Estimates, from a fitted model

Columns: ML-estimated energy of formation [eV atom⁻¹]; ML-estimated Debye temperature [K]
SiTe4 | -0.09 163
Hg4Cu | 0.02 103
TiGa2 | -0.44 434
Rh<sub>2</sub>In | -0.29 277
Mo<sub>2</sub>C<sub>0.9</sub>N<sub>0.1</sub> (space group Pbcn) | -0.13 548
Rb2SrO2 | -1.94 242
Mo<sub>3</sub>Li<sub>6</sub>P<sub>2</sub>N<sub>2</sub>O<sub>14</sub> | -2.17 411
Rb2TeBr4 | -1.30 124
YRh4 (space group Cmcm) | -0.39 312
Hg<sub>2</sub>Li | -0.33 143
PdH2SO5 | -1.18 282
Nb<sub>2</sub>LaF<sub>13</sub> | -3.48 262
Co<sub>0.26</sub>Ni<sub>2.74</sub>Hf<sub>2</sub>S<sub>2</sub> | -0.97 313
Lu3Sc3H2C2O13 | -3.01 419
DyZn2 | -0.44 278
Pd<sub>3</sub>Ni | -0.04 311